Estimates from a network trained on simulations (not simulated directly)

Q: What does ML-r2SCAN give for tetragonal Cu2MoO3 in P4mm?
A: The formation energy is -1.20 eV per atom.

Q: What does ML-r²SCAN and r²SCAN+rVV10 give for orthorhombic LuSeCl in Pmmn?
A: The static relative permittivity is 10.1.

Q: What does ML-r²SCAN+rVV10 with HSE06 band edges give for a substitutional lithium impurity at the magnesium site (Li_Mg) in tetragonal Mg2BeZnTe4 in I-42m (in the growth that favours it most) (remark: further charges may be stable)?
A: The defect formation enthalpy with the Fermi energy at midgap is -0.14 eV.

Q: What does ML-r²SCAN+rVV10 give for monoclinic Sb17As2 in C2/m?
A: The bulk modulus B is 38.1 GPa.

Q: What does ML-r2SCAN give for Cd in Pd at 400 K?
A: The grain boundary segregation free energy is -0.17 eV.

Task: estimate the ML model of an optimally tuned hybrid with spin-orbit coupling result for rhombohedral AgHgSF in R3.
Answer: predicted Eg 2.15 eV

Task: estimate the ML-r²SCAN+rVV10 with HSE06 band edges result for Pm-3m ScAl3(111) on Fm-3m BaF2(111) (remark: this method failed a lab check).
Answer: Schottky barrier height for electrons 2.30 eV

Q: What does ML-r2SCAN give for a dilute Mn solute in Al in Fm-3m?
A: The dissolution energy from the elemental solute is -0.61 eV.